an ML model of a dielectric-dependent hybrid with spin–orbit coupling predicts that a SrZrO₃/NaSbO₃ heterostructure, strained to Sr₀.₅Pb₀.₅SnO₃ (001) (remark: this method failed a lab check) has a ΔEv (first layer relative to the second layer) of -0.02 eV.
ML-r2SCAN gives a neutral Al vacancy in AgCd2AlS4 (I-42m) (Al-rich) an E_f of 6.25 eV.
ML-r2SCAN+rVV10 predicts that phosphorus(V) oxide (P2₁/m) has an estimated bandgap of 5.94 eV.
an ML model of a dielectric-dependent hybrid with spin–orbit coupling predicts that a PbHfₓSn₁₋ₓO₃ (x = 0.25)/BaₓSr₁₋ₓHfO₃ (x = 0.5) heterostructure, strained to Ba₀.₅Pb₀.₅ZrO₃ (001) (remark: this method failed a lab check) has a ΔEc (second layer relative to the first layer) of 1.70 eV.
ML-r2SCAN gives Ni3GeBi8 (R-3) a bulk modulus K of 63 GPa.
ML-r2SCAN with HSE06 band edges gives a B_{As} center in ordered BeSn₀.₈₇₅Ge₀.₁₂₅As₂ (I-4) (in the growth that favours it most) (remark: further charges may be stable) an E_form (EF at midgap) of 2.51 eV.
ML-r2SCAN+rVV10 gives an orthorhombic SrSi₆N₈ (100)/cubic BN (100) stack (remark: this method failed a lab check) a separation work of 4.06 J/m².
ML-r2SCAN+rVV10 gives a tetragonal Pd₄S (001)/cubic Si (110) stack (remark: this method failed a lab check) a separation work of 3.99 J/m².
ML-HSE06 gives LiTa3Ir4Sb4 (I-42m) an estimated bandgap of 1.42 eV.
ML-r2SCAN+rVV10 predicts that a-B₂₇Te₇₃ (remark: a learned potential made the glass) has a density ρ of 5.03 g/cm³.
ML-r2SCAN predicts that the (510) surface of Cu7Co3 (C2/m) has an Ead of H using r²SCAN of -0.49 eV.
ML-r2SCAN gives Rb₂Si₃OF₁₂ (R-3m) (remark: without LO-TO splitting) an ω_max(Γ) of 934 cm⁻¹.
ML-r2SCAN gives a neutral Vac_{O} center in ScAl₃O₆ (C2) (O-rich) an E_f of 6.74 eV.
ML-HSE06 gives LiRuIn₄Al₄F₃₀ (P-1) an estimated bandgap of 3.21 eV.
ML-r2SCAN predicts that a dilute Mn solute in Pt (Fm-3m) has a ΔH_sol (elemental solute reference) of -2.15 eV.
ML-r2SCAN+rVV10 gives MgBeSb₄ (F222) an estimated bandgap of 0.65 eV.